Estimated by a model fitted to DFT

## Sb(01-15) [R-3m] covered by Ni(111) [Fm-3m]
ML-r2SCAN+rVV10 results
work of interfacial separation: 2.09 J/m²

## CdSnAs2(110) [I-42d] covered by AlB2(10-11) [P6/mmm]
ML-r2SCAN+rVV10 results
remark: this method failed a lab check: work of separation
work of interfacial separation: 1.16 J/m²